Surrogate-model predictions for known or invented materials.

Calculations on the (221) facet of N1 Si1 Y3 (P4/mbm) with ML-RPBE yield an adsorption energy of OH calculated with the RPBE functional of -2.57 eV. With ML-DFT-r2SCAN, we obtain for the (001) facet of titanium tungsten carbide Ti₄WC₄ (I4/m) an O adsorption energy (r2SCAN) of -2.19 eV. Calculations on the (112̄0) facet of hafnium technetium oxide Hf₂TcO₆ (P3̄1m) with an ML model of the study of adsorption in HSE06+D4 (starting from r2SCAN's structures) yield a F adsorption energy (HSE06+D4) of -0.68 eV. With an ML model of the study of adsorption in HSE06+D4 (starting from r2SCAN's structures), we obtain for the (112̄0) facet of Ba1 O6 Sn1 W1 Zn1 (R3m) a Cl adsorption energy (HSE06+D4) of -0.51 eV. With ML-DFT-r2SCAN, we obtain for the (111) surface of MnSn7 (Fm-3m) a H adsorption energy (r2SCAN) of 0.24 eV. Calculations on the (100) facet of zirconium thallium nitride Zr₃TlN (Pm3̄m) with ML-DFT-r2SCAN yield a H adsorption energy (r2SCAN) of -0.83 eV. With ML-RPBE, we obtain for the (001) facet of intermetallic LiPt₂Ga (P4/mmm) a RPBE adsorption energy of C of 3.20 eV. With an ML model of the study of adsorption in HSE06 (starting from r2SCAN+rVV10's structures), we obtain for the (031) surface of Y5MgPd6 (Immm) a CO adsorption energy (HSE06) of -1.33 eV. Calculations on the (102) facet of magnesium zinc indium oxide MgZn₂InO₄ (I4̄2m) with ML-RPBE yield a RPBE adsorption energy of O of 0.89 eV. With an ML model of the study of adsorption in HSE06+D4 (starting from r2SCAN's structures), we obtain for the (112) facet of intermetallic Mg₂PtAg (Pmmm) a H adsorption energy (HSE06+D4) of -0.55 eV. With an ML model of the study of adsorption in HSE06+D4 (starting from r2SCAN's structures), we obtain for the (211) facet of rhodium antimonide RhSb (Im3̄m) a H adsorption energy (HSE06+D4) of -0.22 eV. With ML-DFT-r2SCAN, we obtain for the (310) facet of B1 C3 Hf3 Ti1 (Pm3̄m) a H adsorption energy (r2SCAN) of -1.11 eV. With ML-DFT-r2SCAN, we obtain for the (221) facet of intermetallic Pd₅Au₃ (Cmmm) an O adsorption energy (r2SCAN) of 1.41 eV. With an ML model of the study of adsorption in HSE06 (starting from r2SCAN's structures), we obtain for the (001) facet of Cs9 Ga3 Ru1 Se13 W2 (P2₁) a CO adsorption energy (HSE06) of -0.56 eV. With ML-DFT-r2SCAN, we obtain for the (100) surface of Ta6PdTe (P21/m) a F adsorption energy (r2SCAN) of -1.49 eV. Calculations on the (331) facet of intermetallic La₂AgZn₆ (Fm3̄m) with ML-DFT-r2SCAN yield a H adsorption energy (r2SCAN) of -0.52 eV. Calculations on the (111) facet of scandium germanide ScGe₃ (Pm3̄m) with ML-DFT-r2SCAN yield a S adsorption energy (r2SCAN) of -1.06 eV. Calculations on the (110) facet of CuAl2-type iron distannide with ML-RPBE yield a RPBE adsorption energy of Cl of -0.79 eV. With ML-DFT-r2SCAN, we obtain for the (001) facet of samarium iron silicide SmFe₂Si₂ (I4/mmm) a r²SCAN adsorption energy of CH₃ of 0.24 eV. With ML-RPBE, we obtain for the (112̄4) facet of gadolinium metaborate (P6̄c2) a RPBE adsorption energy of H of 1.27 eV. With ML-DFT-r2SCAN, we obtain for the (101) facet of iridium selenide Ir₄Se (I4̄2d) a H adsorption energy (r2SCAN) of -0.62 eV. Calculations on the (114) surface of HfNi12Ge3 (P4/mmm) with ML-RPBE yield a RPBE adsorption energy of O of -0.53 eV. Calculations on the (100) facet of lead magnesium oxide PbMg₂O₄ (Fd3̄m) with ML-BEEF-vdW, on RPBE's structures yield a BEEF-vdW adsorption energy of CH₃ of -0.04 eV. Calculations on the (101̄0) facet of mercury zirconium nitride HgZr₃N₂ (P6₃/mmc) with an ML model of the study of adsorption in HSE06+D4 (starting from r2SCAN's structures) yield a H adsorption energy (HSE06+D4) of -1.17 eV.